ML estimates for possibly hypothetical materials (not simulated directly)

* P2O11Se2 (C2/c, No. 15), interstitial P (P_{i}): ML-r2SCAN with HSE06 band edges (remark: further charges may be stable) transition level above valence band (+1/0) 2.77 eV
* Y2O3 (Pnma), O vacancy: ML-HSE06 (remark: further charges may be stable) transition level above valence band (+1/0) 3.98 eV